## CaLaNiGaO5 in Cm
ML-r2SCAN meta-GGA results
atomic volume: 12 Å³/atom

## Pd8InAs2 in P4mm
ML-r2SCAN meta-GGA results
atomic volume: 16 Å³/atom

## ZrNi6Si6 in P6/mmm
ML-r2SCAN meta-GGA results
reflectivity at the dip: 43 %

## MnCoRh4Ga2 in P4/mmm
ML-r2SCAN meta-GGA results
width of the hyperbolic region: 0.00 eV

## SrAgAlF6 in P-31c
ML-r2SCAN meta-GGA results
Poisson coefficient: 0.36

## LiPd3Si2 in Pm-3m
ML-r2SCAN meta-GGA results
small-sphere absorption in water over the 400–700 nm range: 31 μm²/μm³

## Fe2ScSbO5 in P21/m
ML-r²SCAN+rVV10 results
net magnetic moment μ: 0.00 μB per atom

## Zr4PdAu in I422
ML-r2SCAN meta-GGA results
imaginary part of the interband dielectric function at 5 eV: 8.1